Estimated by a model fitted to DFT

1. P4/mbm Nb3Si2(100)/P6/mmm YB2(10-11): ML-estimated r²SCAN+rVV10 W_sep 3.21 J/m^2
2. I-4 ZnGa2Te4(001) on F-43m CdS(110): ML-estimated r²SCAN+rVV10 W_sep 0.51 J/m^2
3. P4/mmm MnPt(101)/P4/mbm V3B2(100): ML-estimated r²SCAN+rVV10 W_sep 4.28 J/m^2
4. Cmcm TiSi2(021)/R-3m Sr2NBr(10-14): ML-estimated r²SCAN+rVV10 (remark: this method failed a lab check: work of separation) W_sep 1.13 J/m^2
5. I4/m Nb5Se4(100)/R-3m CdCl2(0001): ML-estimated r²SCAN+rVV10 (remark: this method failed a lab check: work of separation) W_sep 0.13 J/m^2
6. Pm-3m FeRh(100)/P4/mmm CuAu(101): ML-estimated r²SCAN+rVV10 W_sep 3.41 J/m^2
7. P4_12_12 SiO2(101)/Fddd InOF(100): ML-estimated r²SCAN+rVV10 W_sep 2.49 J/m^2
8. P4_2/mnm CoGa3(001)/I4/mmm TaNi2(001): ML-estimated r²SCAN+rVV10 W_sep 3.83 J/m^2